crystal & symmetry & case & functional & remark & result \\
\hline
amorphous Al oxynitride with 31% N & - & - & ML-r2SCAN+rVV10 & a learned potential made the glass & Young's modulus 187 GPa \\
B2Ge2O7(20-1) & C2 & from the bulk band edges & ML-DFT-HSE06 & - & ionization potential 9.9 eV \\